Estimates, from a fitted model

Columns: ML-estimated elastic constant C11 [gigapascals]; ML-estimated modulus of rigidity [GPa]
Y0.25Se0.75 | 108 25.2
ZnBiSbO4 | 77 24.6
Y4Au6O15 | 222 63
Nb0.48Mo0.52 | 370 80
La0.36Yb0.64 | 29.9 11.5
V0.66Cr0.34 | 312 61
Eu3Fe29Si4B10 | 284 95
Fe0.2Y0.8 [Fm-3m, no. 225] | 74 24.9
Dy3Fe3SiP2 | 191 66
PdMnNiPt | 230 74
Fe0.32Cu0.68 | 166 49.2
La2.99Pr0.01InO0.87 | 118 33.5
Cs2ScHgF7 | 75 15.9
Rh3Br | 214 48.8
MgAgCl3 | 57 12.6
TbFO | 238 70